Surrogate-model predictions

crystal; space group; system; method; result
monoclinic HfO2; P21/c; complex of the B-on-Hf substitution and one P atom in place of a host O atom at nearest-neighbour separation; estimated HSE06; association energy for B_Hf(-1) + P_O(+3) → B_Hf–P_O(+2) 4.16 eV
4H-SiC; -; In in place of one Si atom next to an O atom occupying a C site; ML-HSE06; neutral-state association energy 3.57 eV
monoclinic ZrO2; -; Ga-on-Zr substitution with substitutional In on the Zr site as its nearest neighbour; estimated HSE06; energy released by the reaction Ga_Zr(0) + In_Zr(0) → Ga_Zr–In_Zr(0) 1.36 eV
wurtzite AlN; P63mc; complex of one O atom in place of a host N atom and one Mn atom in place of a host Al atom at nearest-neighbour separation; ML-predicted HSE06; pair binding energy at total charge -1 0.99 eV